Surrogate-model predictions

ML-estimated HSE06 hybrid DFT gives a P_{O}-In_{Hf} pair in polar orthorhombic hafnium(IV) oxide (Pca2_1) (remark: shallow levels aren't counted) a charge-state transition level (+4/+2) referenced to the VBM of 2.24 eV.